Compound	Space group	Case	Method	Remark	Result
tetragonal SmOsSi$_3$	I4mm	-	ML-DFT (r2SCAN)	-	shear modulus μ 66 GPa
yttrium sesquicarbide (100) on a zinc indium telluride (100) substrate	-	-	ML-r2SCAN+rVV10	this method failed a lab check	separation work 1.26 J/m²
tetragonal TaCu	P4/mmm	-	ML-DFT (r2SCAN)	-	direction-averaged coefficient of linear thermal expansion (CLTE) at 300 K 8.8 ×10⁻⁶ K⁻¹
calcium stannate/NaTa$_x$Nb$_{1-x}$O$_3$ (x = 0.5) heterojunction (substrate: NaNbO$_3$(001))	-	-	an ML model of a dielectric-dependent hybrid + spin-orbit coupling	this method failed a lab check	ΔE$_c$ (NaTa$_{0.5}$Nb$_{0.5}$O$_3$ relative to CaSnO$_3$) -0.83 eV
amorphous Al$_{0.83}$Si$_{0.17}$O$_{1.585}$	-	-	an ML model of a learned potential	-	mass density 2.82 g/cm3
amorphous B2O3 on AlGaAs2	-	-	ML-r2SCAN with hybrid band edges	a learned potential made the glass; this method failed a lab check	ΔE$_c$ (B$_2$O$_3$ relative to AlGaAs$_2$) 3.38 eV
silicon(100) with a MgBe$_2$N$_2$(10$\bar{1}$1) overlayer	-	-	ML-r2SCAN+rVV10 with HSE06 band edges	-	ΔE$_v$ (MgBe$_2$N$_2$ relative to Si) -1.57 eV
monoclinic HfSbSe$_3$	P2$_1$/m	-	ML-r2SCAN+rVV10	-	predicted band gap E$_g$ 0.00 eV
LiCd2GaS4	I-4	-	ML-r2SCAN+rVV10	-	electron band mass 0.246 mₑ
CsLi2Bi	Pmmn	Pb on Bi's site	ML-r2SCAN+rVV10 with HSE06 band edges	further charges may be stable	(0/−1) thermodynamic transition level above the valence band edge 0.42 eV
monoclinic H$_2$MgRuO$_4$	P2/m	-	ML-DFT (r2SCAN)	-	hole effective mass 2.50 mₑ
largely disordered Hf3Cu on amorphous Al2O3	-	-	ML-DFT (r2SCAN)	a learned potential made the glass	unrelaxed interfacial separation energy per unit area 4.04 J/m²
SrB2HC2N5	R3	(10-10) surface	ML-DFT (r2SCAN)	-	surface energy γ 0.94 J/m²
Nb(110) on WB(112) (α-MoB structure)	-	-	ML-r2SCAN+rVV10	this method failed a lab check	ideal work of separation (W$_{sep}$) 4.82 J/m²
amorphous Si$_{0.82}$Hf$_{0.18}$O$_x$N$_y$ (N/(N+O) = 0.05)	-	-	ML-DFT (r2SCAN)	a learned potential made the glass	static dielectric constant ε$_0$ 5.45
Tl2YAcSe4	P2/m	-	ML-r2SCAN+rVV10	-	hole effective mass 0.34 mₑ
SrHf$_x$Ti$_{1-x}$O$_3$ (x = 0.5)/strontium titanate heterojunction (substrate: Ba$_{0.5}$Sr$_{0.5}$TiO$_3$(001))	-	-	an ML model of a dielectric-dependent hybrid + spin-orbit coupling	this method failed a lab check	ΔE$_c$ (SrTiO$_3$ relative to SrHf$_{0.5}$Ti$_{0.5}$O$_3$) -0.82 eV
amorphous B$_{0.86}$Ba$_{0.14}$O$_{1.43}$	-	-	ML-r2SCAN with HSE06's shift	a learned potential made the glass; this method failed a lab check	predicted Tauc band gap 7.03 eV
Ba$_2$ZnSb$_2$(010) with a Bi$_2$Se$_3$O$_{10}$(110) overlayer	-	-	ML-r2SCAN+rVV10 with HSE06 band edges	-	ΔE$_v$ (Bi$_2$Se$_3$O$_{10}$ relative to Ba$_2$ZnSb$_2$) -3.81 eV
trigonal TaH$_{15}$C$_{20}$Br$_2$O$_3$	P$\bar{3}$	-	ML-r2SCAN+rVV10	-	predicted band gap E$_g$ 1.39 eV
amorphous Ta87B8C5	-	-	ML-DFT (r2SCAN)	a learned potential made the glass	mass density 15.50 g/cm3
MgZn2S3	Cmc21	(110) surface	ML-r2SCAN+rVV10	-	ionisation energy 6.66 eV
trigonal Zr$_2$Se$_3$	P$\bar{3}$1c	-	ML-hybrid DFT (HSE06)	-	predicted band gap E$_g$ 0.00 eV
cubic Cs$_2$SnBr$_6$ (100)	Fm$\bar{3}$m	-	ML-DFT (r2SCAN)	-	surface energy γ 0.11 J/m²